# Approximate values from a learned model for known or invented materials

Within ML-r2SCAN+rVV10 with HSE06 band edges, a substitutional Al impurity at the Ge site in Ge₈Se₇S in P1̄ (remark: further charges may be stable) is found to have an ε(-/0) − Ev of 0.81 eV.